{"formula": "tetragonal Ti8CuIr2Pd4Au12", "sg": "I4/mmm", "case": "neutral Cu-site vacancy (V_Cu), Cu-rich chemical potentials", "xc": "ML-r2SCAN", "formation energy [eV]": 0.79}
{"formula": "orthorhombic NaSc4S5", "sg": "Amm2", "case": "neutral S-site vacancy (V_S), S-rich chemical potentials", "xc": "ML-r²SCAN+rVV10", "formation energy [eV]": 4.60}
{"formula": "trigonal Ra4HSbS3", "sg": "P-3m1", "case": "neutral S-site vacancy (V_S), S-rich chemical potentials", "xc": "ML-r2SCAN", "formation energy [eV]": 4.76}
{"formula": "triclinic C2H5CsN3O4PS", "sg": "P-1", "case": "neutral H-site vacancy (V_H), H-rich chemical potentials", "xc": "ML-r²SCAN+rVV10", "formation energy [eV]": 2.52}
{"formula": "cubic Dy2CuAg", "sg": "Fm-3m", "case": "neutral Ag-site vacancy (V_Ag), Ag-rich chemical potentials", "xc": "ML-r2SCAN", "formation energy [eV]": 1.19}
{"formula": "orthorhombic CaBe2Si5N14", "sg": "Pmn21", "case": "neutral Be-site vacancy (V_Be), Be-rich chemical potentials", "xc": "ML-r2SCAN", "formation energy [eV]": 5.75}
{"formula": "trigonal FeAs2O6", "sg": "P-31m", "case": "neutral O-site vacancy (V_O), O-rich chemical potentials", "xc": "ML-r²SCAN+U", "formation energy [eV]": 4.00}
{"formula": "Fe2Co", "sg": "C2/m", "case": "neutral Fe vacancy, Fe-rich", "xc": "ML-r2SCAN", "formation energy [eV]": 2.11}
{"formula": "orthorhombic TiPbB", "sg": "Cmmm", "case": "neutral Pb-site vacancy (V_Pb), Pb-rich chemical potentials", "xc": "ML-r2SCAN", "formation energy [eV]": 0.75}
{"formula": "triclinic C10H12N2O7", "sg": "P1", "case": "neutral O-site vacancy (V_O), O-rich chemical potentials", "xc": "ML-r2SCAN", "formation energy [eV]": 2.05}
{"formula": "hexagonal ThRh3Sn2", "sg": "P6/mmm", "case": "neutral Th-site vacancy (V_Th), Th-rich chemical potentials", "xc": "ML-r2SCAN", "formation energy [eV]": 3.72}
{"formula": "rhombohedral BaMo6O12", "sg": "R-3", "case": "neutral O-site vacancy (V_O), O-rich chemical potentials", "xc": "ML-r²SCAN+rVV10", "formation energy [eV]": 4.72}
{"formula": "trigonal CdSb4S4", "sg": "P-3m1", "case": "neutral Cd-site vacancy (V_Cd), Cd-rich chemical potentials", "xc": "ML-r²SCAN+rVV10", "formation energy [eV]": 1.46}
{"formula": "TaPt9In2", "sg": "P4/mmm", "case": "neutral In vacancy, In-rich", "xc": "ML-r2SCAN", "formation energy [eV]": 2.70}
{"formula": "LaPdCd", "sg": "P-62m", "case": "neutral La vacancy, La-rich", "xc": "ML-r2SCAN", "formation energy [eV]": 2.97}
{"formula": "Al3Se4", "sg": "R-3m", "case": "neutral Al vacancy, Al-rich", "xc": "ML-r²SCAN+rVV10", "formation energy [eV]": -0.35}
{"formula": "hexagonal Ba5Al6", "sg": "P-6m2", "case": "neutral Ba-site vacancy (V_Ba), Ba-rich chemical potentials", "xc": "ML-r2SCAN", "formation energy [eV]": 1.40}
{"formula": "triclinic LuTaV4C2O12", "sg": "P-1", "case": "neutral O-site vacancy (v_O), O-rich chemical potentials", "xc": "ML-r²SCAN+U", "formation energy [eV]": 5.23}
{"formula": "hexagonal Lu4AlN3", "sg": "P63/mmc", "case": "neutral N-site vacancy (V_N), N-rich chemical potentials", "xc": "ML-r2SCAN", "formation energy [eV]": 4.66}
{"formula": "monoclinic TiCrGePtO8", "sg": "P2/c", "case": "neutral Cr-site vacancy (V_Cr), Cr-rich chemical potentials", "xc": "ML-r2SCAN", "formation energy [eV]": 9.19}
{"formula": "monoclinic La8AuZn2", "sg": "C2/m", "case": "neutral Zn-site vacancy (V_Zn), Zn-rich chemical potentials", "xc": "ML-r2SCAN", "formation energy [eV]": 1.15}
{"formula": "trigonal HfCo3Si4Sn3Au", "sg": "P3", "case": "neutral Co-site vacancy (V_Co), Co-rich chemical potentials", "xc": "ML-r2SCAN", "formation energy [eV]": 1.66}
{"formula": "SrZn2InSn", "sg": "I4mm", "case": "neutral In vacancy, In-rich", "xc": "ML-r2SCAN", "formation energy [eV]": 1.13}
{"formula": "orthorhombic Pd6Sn2Ge", "sg": "Pnma", "case": "neutral Pd-site vacancy (V_Pd), Pd-rich chemical potentials", "xc": "ML-r2SCAN", "formation energy [eV]": 0.90}